Neural-network predictions for known or invented materials

At the ML-r2SCAN+rVV10 level, Li₂BeSiS₄ (space group I4̄) shows a predicted a_V (lowest direct gap) of 2.19 eV.